ML-r²SCAN+U on a learned potential's paths predicts that migration of the yttrium vacancy in Y₂Mn₂O₇ (Fd3̄m) (ion charge: 3, path: the easiest) has a diffusion barrier of 2.92 eV.
ML-DFT-r2SCAN gives Bi₂SrO₄ (P2₁/m) an effective mass (holes) of 2.24 m_e.
ML-DFT-r2SCAN gives NASICON-type SrZr₄P₆O₂₄ a predicted Eg of 5.23 eV.
ML-DFT-r2SCAN gives a (110)-oriented Zn₄Mg₈La surface (I4/mmm) a specific surface energy of 0.99 J m-2.